According to ML-r2SCAN, rhombohedral K2EuC2O6 (R-3m) has an average linear thermal expansion coefficient at 300 K of 20.5 10⁻⁶/K.
According to ML-r2SCAN, quasi-harmonic to first order, tetragonal Ti4BeN5 (P4/nbm) has an average linear CTE at 300 K (r2SCAN) of 7.8 10⁻⁶/K.